# Learned estimates of DFT results for possibly hypothetical materials

MnSbAlTe3S (space group P3m1) | ML-hybrid DFT (HSE06) | estimated bandgap 1.07 eV
Ag3Ru3AlO8 (space group C2/m) | ML-hybrid DFT (HSE06) | estimated bandgap 0.97 eV
At2Br2Na3O3Rb3Sn2 (space group R3m) | ML-hybrid DFT (HSE06) | estimated bandgap 2.78 eV
Mg2HgSnS4 (space group I-4) | ML-hybrid DFT (HSE06) | estimated bandgap 1.57 eV